ML-DFT (r2SCAN) gives triclinic Cr2BiRb3O6 (P1, No. 1) an electron band mass of 3.4 mₑ.
ML-r2SCAN+rVV10 with HSE06 band edges predicts that Sr4P2O(001) (I4/mmm) on GaP(111)B (F-43m) has a barrier height for holes going from Sr4P2O to GaP of -0.07 eV.
ML-DFT (r2SCAN) predicts that rhombohedral caesium hexafluoroantimonate (R-3, No. 148) (remark: without LO-TO splitting) has a top zone-centre optical mode of 635 cm⁻¹.
ML-r2SCAN+rVV10 predicts that tetragonal Cs2TeI2Br4 (I4/mmm, No. 139) has an electron band mass of 0.37 mₑ.
ML-DFT (r2SCAN) gives orthorhombic RuCo2Zr3 (Pmma, No. 51) a K0 of 150 GPa.
an ML model of the study of a defect (r2SCAN, against HSE06's band edges) gives As on the Ga site in monoclinic Ga6Sr5O14 (P21/c, No. 14) (remark: further charges may be stable) an E_form (mid-gap Fermi level, growth conditions favoring the defect) of 0.60 eV.
ML-DFT (r2SCAN) gives the (001) surface of orthorhombic Pt2SnSc4Mg6Li3 (Cmcm, No. 63) a vacuum work function of 3.32 eV.
ML-HSE06 with spin–orbit coupling predicts that Al0.6875Ga0.3125As0.6875P0.3125/In0.625Al0.25Ga0.125P on GaAs(001) (remark: this method failed a lab check) has a barrier height for holes going from Al0.6875Ga0.3125As0.6875P0.3125 to In0.625Al0.25Ga0.125P of 0.10 eV.
ML-DFT (r2SCAN) predicts that monoclinic KTaAs2O8 (C2/m, No. 12) (300 K) has a phonon thermal conductivity of the isotopically pure crystal of 1.37 W/(m K).
ML-HSE06 with spin–orbit coupling gives the Ga0.5In0.5Sb–Ga0.0625Al0.9375Sb heterointerface on a (001) InP substrate (remark: this method failed a lab check) a barrier height for holes going from In0.5Ga0.5Sb to Al0.9375Ga0.0625Sb of 0.60 eV.
ML-DFT (r2SCAN) predicts that the (101) surface of orthorhombic SnSr2Se5 (P21212, No. 18) has an energy of hydrogen adsorption with the regularized-restored SCAN (r²SCAN) functional of -0.02 eV.
ML-HSE06+D3 predicts that monoclinic Zn3Sr3Sb2TeSe5S3 (Cm, No. 8) has an estimated energy band gap of 1.67 eV.